triclinic Te2O3(PbO4) in P-1 by ML-r2SCAN+rVV10 → formation energy -1.10 eV/atom
amorphous SiO2/HfO2 with a mixed-oxide dipole layer (75% Lu, 25% Ti) by ML-r²SCAN (remark: a learned potential made the glass; this method failed a lab check; the HfO2 is largely crystalline) → threshold shift -0.150 V
a-NbP (atomic ratio Nb:P = 69:31) by ML-r²SCAN (remark: a learned potential made the glass; the modulus is about 15% above a fully relaxed glass's) → Young's modulus 179 GPa
non-crystalline Si–Ta–Sr–O (27.3 at.% Si, 4 at.% Ta, 2 at.% Sr and 66.7 at.% O) by ML-HSE06 (remark: a learned potential made the glass) → predicted gap with tail states 5.23 eV
Nb4N5 on InAlP2(110) by ML-r²SCAN → interface energy 1.53 J/m²
non-crystalline Ta–Ba–O (23.6 at.% Ta, 8.7 at.% Ba and 67.7 at.% O) by ML-r2SCAN+rVV10 (remark: a learned potential made the glass) → density 7.10 g/cm³
CaCu2O4 in I41/a, O migration by the vacancy mechanism, charge: -2, path: the easiest by ML-HSE06 on a learned potential's paths → migration barrier 1.34 eV
CoTiNb2O8 in C2 by ML-r2SCAN+U → predicted band gap 2.39 eV
orthorhombic LaPdMg2 intermetallic in Cmmm by ML-r²SCAN → plasma frequency 4.07 eV
tetragonal Ba5Al11 intermetallic in P4mm by ML-r²SCAN → plasma frequency 2.45 eV
interface of KTa0.75Nb0.25O3 with Ba0.5Pb0.5HfO3, coherently strained to (001)-oriented SrTiO3 by an ML model of a dielectric-dependent hybrid with spin–orbit coupling (remark: this method failed a lab check) → electron barrier from the first layer into the second 1.11 eV
Te3BiSb2 in P4/nmm by ML-r²SCAN → plasma frequency 6.05 eV